# A fitted model's guesses for materials that may not exist (not simulated directly)

[ML-r2SCAN+rVV10 with HSE06 band edges] barium silver antimonide (Ba2AgSb) (Fm-3m), substitutional Sn impurity at the Sb site, under the most favorable growth conditions for the defect (remark: further charges may be stable): defect formation energy E^f for a mid-gap Fermi level = 0.19 eV
[ML-r2SCAN+rVV10 with HSE06 band edges] Zr (0001)/Al-ended LiAlO2 (101) (γ-LiAlO2 type) stack: Schottky barrier Φn = 2.36 eV
[ML-r2SCAN] SrMgZnSn2 intermetallic (I-4m2): incompressibility = 45.0 GPa
[ML-r2SCAN] ScPd4Zn intermetallic (C2/m): shear modulus μ = 46.0 GPa
[ML-r2SCAN+rVV10] trigonal ThCu2P2 (0001) on top of hexagonal NdGa2 (0001) (remark: this method failed a lab check): ideal work of separation = 2.31 J m-2
[ML-r2SCAN] La3Ru4Pt12 intermetallic (P6_3/mmc): shear modulus μ = 73 GPa
[ML-r2SCAN with HSE06 band edges] Ti3Rh5 in contact with F-terminated diamond (111) (remark: this method failed a lab check): Schottky barrier Φn = 0.70 eV
[ML-r2SCAN+rVV10] amorphous In7Se73Te20 (remark: a learned potential made the glass): mass per unit volume = 4.83 g/cm³
[ML-r2SCAN] Rh (Fm-3m), dilute Ag solute: heat of solution with respect to the pure elemental solute = 1.13 eV
[ML-r2SCAN with HSE06 band edges] MoRh3 in contact with 3C-SiC (001) (remark: this method failed a lab check): Schottky barrier Φn = 0.77 eV
[ML-r2SCAN with HSE06 band edges] AgIn5S8 (F-43m), La on Ag's site (remark: further charges may be stable): (+1/0) CTL above the VBM = 0.91 eV
[ML-r2SCAN] amorphous Te25Se75 (remark: a learned potential made the glass): static k value = 15.5
[ML-r2SCAN+rVV10 with HSE06 band edges] Cu2CdGeTe3S (Cm), substitutional P impurity at the Ge site (remark: further charges may be stable): (+1/0) CTL above the VBM = 0.64 eV
[ML-HSE06 + SOC] junction between Zn0.25Mg0.75S0.4375Te0.5625 and ZnSe1−xTex (x = 0.875), pseudomorphic on AlSb(001) (remark: this method failed a lab check): CBO (ZnSe0.125Te0.875 − Zn0.25Mg0.75S0.4375Te0.5625) = 0.00 eV
[ML-r2SCAN+rVV10] AgSbTeS (C2/m), (201) face: ionization potential (IP) = 5.04 eV
[ML-r2SCAN] molybdenum-titanium-boron glass (42 at.% Mo, 38 at.% Ti and 20 at.% B) (remark: a learned potential made the glass; the modulus is about 15% above a fully relaxed glass's): E = 159 GPa
[ML-HSE06 + SOC] junction between Si1−xGex (x = 0.15625) and InxAl1−xP (x = 0.3125), pseudomorphic on Si(001) (remark: this method failed a lab check): CBO (In0.3125Al0.6875P − Si0.84375Ge0.15625) = 0.12 eV
[ML-HSE06 + SOC] junction between HgxMg1−xTe (x = 0.6875) and CdSe1−xTex (x = 0.6875), pseudomorphic on CdTe(001) (remark: this method failed a lab check): VBO (Hg0.6875Mg0.3125Te − CdSe0.3125Te0.6875) = 0.23 eV
[ML-r2SCAN with hybrid band edges] Zr0.8Sm0.2O1.38N0.35–GaN interface (remark: a learned potential made the glass; this method failed a lab check; 4f levels left out): conduction band offset (Zr0.8Sm0.2O1.38N0.35 relative to GaN) = 0.95 eV
[ML-r2SCAN+rVV10 with HSE06 band edges] TaN (110)/ZrNCl monolayer junction (remark: this method failed a lab check): Schottky barrier Φn = -0.21 eV
[ML-HSEsol] NaCa4SiS4 (P-3m1): predicted band-gap energy = 1.29 eV
[ML-r2SCAN] KVGe2O7 (P4bm): total (electronic + ionic) dielectric constant = 10.0
[ML-r2SCAN+rVV10] hexagonal MoS2 (0001) on top of orthorhombic Ca2Ge (100), lattice match 2 (remark: this method failed a lab check): ideal work of separation = 0.74 J m-2
[ML-r2SCAN] HfOs deposited on ZrO2 (remark: a learned potential made the glass): unrelaxed W_sep = 4.08 J m-2
[ML-r2SCAN+rVV10] beryllium hafnium telluride (BeHfTe) (P-3m1): predicted band-gap energy = 0.00 eV
[ML-HSE06] HgTi(AsO4)2 (P2_1/m), (10-1) face, from the bulk band edges: ionization potential (IP) = 9.17 eV
[ML-r2SCAN+rVV10] amorphous Si23Zn5.5Al4.7B3.3O63.5 (remark: a learned potential made the glass): per-atom formation energy = -2.79 eV/atom
[ML-r2SCAN with hybrid band edges] amorphous Bi0.6B0.4O1.5 on Si (remark: a learned potential made the glass; this method failed a lab check): conduction band offset (Bi0.6B0.4O1.5 relative to Si) = 0.63 eV
[ML-r2SCAN] AgRhTiS4 (Imma): clamped-ion dielectric permittivity ε(∞) = 14.7
[ML-r2SCAN with HSE06 band edges] IrGa on Cd2SeTe(001) (remark: this method failed a lab check): Schottky barrier Φn = 0.07 eV
[ML-RPBE] Sr2InAl3 intermetallic (Cm), (152) face: DFT (RPBE) adsorption energy for N* = -0.93 eV
[an ML model of an optimally tuned hybrid] Er4H4Se3SO4 (P2_1) (remark: 4f levels left out): predicted band-gap energy = 3.91 eV